formula & symmetry & method & hole mass (along c) [m_e] \\
\hline
GdHClF & R-3m & ML-r2SCAN+rVV10 & 4.8 \\
orthorhombic La4N2Te3 & Pnma & ML-r2SCAN+rVV10 & 1.34 \\
tetragonal Ag2MgSiSe4 & I-4 & ML-r2SCAN+rVV10 & 1.43 \\
triclinic Ba3Ca7U4Ge6O32 & P-1 & ML-r2SCAN+U & 32 \\
C18H24I2 & P212121 & ML-r2SCAN+rVV10 & 6.8 \\
triclinic strontium neodymium copper oxide Sr16Nd4Cu4O27 & P-1 & ML-r2SCAN & 5.3 \\
rhombohedral PbGe(BO3)2 & R-3 & ML-r2SCAN & 2.12 \\
monoclinic cesium potassium aluminum antimonide Cs2KAlSb2 & Cm & ML-r2SCAN+rVV10 & 0.85 \\
orthorhombic Al4N2Te3 & Pnma & ML-r2SCAN+rVV10 & 3.1 \\
monoclinic bismuth hydride BiH3 & C2/c & ML-r2SCAN & 0.273 \\
trigonal AlSCl & P3m1 & ML-r2SCAN+rVV10 & 5.8 \\
triclinic barium indium selenide Ba2InSe4 & P-1 & ML-r2SCAN+rVV10 & 1.71 \\
monoclinic Li2CoBi2Sb4PbS14 & P2_1/c & ML-r2SCAN & 1.71 \\
orthorhombic rubidium strontium vanadium oxide RbSrVO4 & Pnma & ML-r2SCAN & 6.9 \\
trigonal LaAsCrO6 & P312 & ML-r2SCAN+U & 6.2 \\
trigonal lithium barium technetium hydride LiBa2TcH6 & P-3m1 & ML-r2SCAN & 8.1 \\